tetragonal Cd<sub>4</sub>N<sub>2</sub>IH (space group I-42m) was studied in ML-r²SCAN+rVV10, where its bulk elastic modulus equals 62 GPa.
Within ML-r²SCAN with HSE06 band edges, the TiSb<sub>2</sub>/3C-SiC(110) contact (remark: this method failed a lab check) is found to have an n-type SBH of 0.38 eV.
The (100) surface of Ba2ScInS5 (space group Cmc21) (from the bulk band edges) was studied in ML-r²SCAN+rVV10, where its ionization energy equals 5.12 eV.
crystalline TiW on top of a-Al<sub>2</sub>O<sub>3</sub>, with 4.5 O/nm² at the interface was studied in ML-DFT-r2SCAN (remark: a learned potential made the glass), where its unrelaxed work of separation equals 2.64 J/m2.
the β-AlGaO<sub>3</sub>–β-Al<sub>1.5</sub>In<sub>0.25</sub>Ga<sub>0.25</sub>O<sub>3</sub> heterointerface, (−201) orientation, at the in-plane lattice constant of β-Al<sub>1.25</sub>In<sub>0.25</sub>Ga<sub>0.5</sub>O<sub>3</sub> was studied in an ML model of a dielectric-dependent hybrid + SOC (remark: this method failed a lab check), where its conduction band discontinuity ΔE<sub>c</sub> (positive if higher in β-Al<sub>1.5</sub>In<sub>0.25</sub>Ga<sub>0.25</sub>O<sub>3</sub>) equals 0.17 eV.
Within ML-DFT-r2SCAN, Fe<sub>68</sub>B<sub>19</sub>C<sub>13</sub> glass (remark: a learned potential made the glass; the modulus is about 15% above a fully relaxed glass's) is found to have a tensile modulus of 197 GPa.
Within ML-DFT-r2SCAN, largely disordered Ca3W on amorphous HfO2 (remark: a learned potential made the glass; this method failed a lab check) is found to have an eWF of 3.31 eV.
the a-Hf<sub>0.9</sub>Zn<sub>0.1</sub>O<sub>1.9</sub>/GaN heterojunction was studied in ML-r²SCAN with hybrid band edges (remark: a learned potential made the glass; this method failed a lab check), where its conduction band discontinuity ΔE<sub>c</sub> (positive if higher in Hf<sub>0.9</sub>Zn<sub>0.1</sub>O<sub>1.9</sub>) equals 1.80 eV.
Within ML-r²SCAN+U, Rb3Fe3Tc4O16 (space group P-43m) is found to have an E<sub>form</sub> of -1.69 eV atom⁻¹.
Within ML-DFT-r2SCAN, the cubic TiOs<sub>2</sub>Si(331) surface (space group Fm-3m) is found to have a workfunction of 4.38 eV.
Within ML-DFT-r2SCAN, Er3Si5 on AlGaAs2(110) is found to have an interfacial energy γ of -0.02 J/m2.
Within ML-DFT-r2SCAN, largely disordered LaNb on top of a-HfO<sub>2</sub> (remark: a learned potential made the glass; this method failed a lab check) is found to have an eWF of 3.34 eV.